Approximate values: calculated results with some random noise added.

For Hf migration by the interstitial mechanism in GeO2 (P3121, α-quartz, charge +4), the approximate r2SCAN migration barrier ΔEm in all three dimensions (upper limit) is 1.6 eV.
For migration of the N_O–Va_O pair in hexagonal La2O3 (-1 charge state) (remark: At the highest saddle the closed shell isn't the lowest electronic state), the migration barrier ΔEm in all three dimensions (upper limit) at the approximate r2SCAN level of theory is about 1.9 eV.
Checked the approximate r2SCAN migration barrier ΔEm in all three dimensions (upper limit) for migration of the N interstitial in ordered zinc-blende As2GaIn (neutral, unpaired electrons: 1) (remark: In r2SCAN, at the highest saddle, a mostly filled level lies 0.45 eV above the host's conduction edge, so with that method's gap the defect may not hold this charge there) and got 1.69 eV.
Here the migration barrier ΔEm in all three dimensions (upper limit) for migration of the Cl interstitial in zircon-type HfO4Si (-1 charge state) (remark: In r2SCAN a form with the displaced host atom further from the guest, or the host further rearranged, lies up to 0.6 eV below the lowest compact form) is given by approximate r2SCAN as about 0.57 eV.
Property: migration barrier ΔEm in all three dimensions (upper limit); system: migration of the As_Si–Va_Si pair in 4H-CSi (-2 charge state, unpaired electrons: 1); approximate r2SCAN value: about 4.01 eV.
The approximate r2SCAN functional places the migration barrier ΔEm in all three dimensions (upper limit) for migration of the N interstitial in rutile O2Sn (+3 charge state) at 0.7 eV.
The approximate r2SCAN data give the upper bound to the energy barrier for 2D migration in the (2 0 -1) plane for migration of the C_O–Va_O pair in β-Ga2O3 (neutral) as about 3.02 eV.
Approximate r2SCAN puts the migration barrier ΔEm in all three dimensions (upper limit) for migration of the Ta_Hf–Va_Hf pair in polar orthorhombic HfO2 (-3 charge state) at about 3.96 eV.
The entry for migration of the Ga interstitial in θ-Al2O3 (+3 charge state) records the approximate r2SCAN migration barrier ΔEm in all three dimensions (upper limit) as 1.29 eV.
For a system consisting of migration of the Sb interstitial in hexagonal La2O3 (+5 charge state), the approximate r2SCAN migration barrier ΔEm in all three dimensions (upper limit) is about 3.16 eV.
For migration of the Mg interstitial in β-Ga2O3 (+2 charge state), approximate r2SCAN gives the migration barrier ΔEm in all three dimensions (upper limit) as 1.2 eV.
We report the approximate r2SCAN migration barrier ΔEm in all three dimensions (upper limit) for migration of the S interstitial in 4H-CSi (neutral) as about 1.38 eV.
The migration barrier ΔEm in all three dimensions (upper limit) that approximate r2SCAN assigns to Ag migration by the interstitial mechanism in SnO (P4/nmm, tetragonal, charge +1) is about 2.3 eV.
Estimated migration barrier ΔEm in all three dimensions (upper limit) for migration of the Na interstitial in rutile O2Ti (+1 charge state) (approximate r2SCAN): about 0.92 eV.
Note on Ni migration by the vacancy mechanism in TiSi2 (Fddd, C54, on Ti's site, paired with a vacancy of Ti): migration barrier ΔEm in all three dimensions (upper limit) with approximate r2SCAN is about 4.24 eV.
